Approximate values: calculated results with some random noise added.

The short answer is that the approximate r2SCAN transition level above valence band (+1/0) for the N–P complex (NO–PSi) in hafnon (hafnium orthosilicate) is 0.6 eV.
System: migration of the P interstitial in α-quartz silicon dioxide (P3221, #154, 1+ charge state) (remark: The lowest form's or the saddle's largest moves, in the smaller cell and then in HSE06, add up to over 0.8 Å, so HSE06's value is less sure); functional: approximate r2SCAN; upper bound on the migration barrier (in all three dimensions): 1.0 eV.
In this work, the work of separation for Fm-3m SnTe(100) on R-3m CuInO2(01-12) at the approximate r2SCAN+rVV10 level is about 0.4 J/m².
The predicted hole barrier for cubic ScAl3(111)/hexagonal WSe2(0001) (remark: this method failed a lab check: a barrier's change between two metals on one substrate), using approximate r2SCAN+rVV10 with HSE06 band edges, is about 0.83 eV.
Within the approximate HSE06 approximation, the binding energy (positive if they attract) (La_Hf(-1) + Ta_Hf(-2) → La_Hf–Ta_Hf(-3)) for La on Hf's site next to Ta on Hf's site in HfZrO4 (Pc, an ordered alloy) (remark: some electrons of La_Hf–Ta_Hf(-3) may be the host's own) takes the value about 0.2 eV.
